Estimates for ideal, clean interfaces

1. BaZnF4 (010)/AlO2H (100) interface: ML-estimated r²SCAN+rVV10 work of separation W_sep 0.9 J/m2
2. Co2Si (101)/SrO2 (001) interface: ML-estimated r²SCAN+rVV10 (remark: this method failed a lab check: work of separation) work of separation W_sep 3.02 J/m2
3. Ca3GeO (110)/K2PdCl6 (111) interface: ML-estimated r²SCAN+rVV10 work of separation W_sep 2.23 J/m2
4. LaCu2 (10-11)/RbSmO2 (10-11) interface: ML-estimated r²SCAN+rVV10 (remark: this method failed a lab check: work of separation) work of separation W_sep 0.85 J/m2